* Ba0.5Pb0.5Zr0.5Ge0.5O3/CaHfO3 interface, pseudomorphic on BaSnO3(001): an ML model of a dielectric-dependent hybrid + spin-orbit coupling (remark: this method failed a lab check) hole barrier from the first layer into the second 0.68 eV
* tetragonal Ca2FSi2 in P-4m2, #115: ML-DFT-r2SCAN shear modulus 37.1 GPa
* monoclinic calcium lead oxide Ca2Pb3O8 in P21/m, #11: ML-r²SCAN0 electronic permittivity 4.11
* B2 HoMg(110)/cubic TiN(100) interface, lattice match 2: ML-r²SCAN+rVV10 (remark: this method failed a lab check) work of separation 1.95 J/m²
* KRuOF4 in C2/m: ML-DFT-r2SCAN mean electron mass 13.7 m_e
* Ra2PbCeO6 in R-3, (10-11) surface, from the bulk band edges: ML-r²SCAN+U ionization energy 4.66 eV
* Cu2CdPoTe4 in I-42m: ML-HSE06+D3 estimated band gap 0.35 eV
* LiMg in Fd-3m, (111) surface: ML-DFT-r2SCAN work function 3.13 eV